These calculated values have been blurred a little, so none is exact

One H atom in an interstitial position in the first coordination shell of N at a site normally held by O in hafnon, HfSiO4 was studied in approximate HSE06, where its binding energy (positive if they attract) (N_O(+1) + H_i(+1) → N_O–H_i(+2)) equals 0.68 eV. Within approximate HSE06, the Sr_Hf substitutional defect directly beside the Si_Hf substitutional defect in polar orthorhombic HfO2 (remark: some electrons of Si_Hf–Sr_Hf(-4) may be the host's own) is found to have a transition level above valence band (-2/-4) of 5.99 eV. Within approximate HSE06, Fe on Ga's site next to interstitial Li in β-Ga2O3 is found to have a ε(+1/0) referenced to the valence band edge of 3.01 eV. C at an O site next to C in place of one O atom in α-quartz SiO2 was studied in approximate HSE06, where its ε(0/-1) − E_V equals 6.15 eV.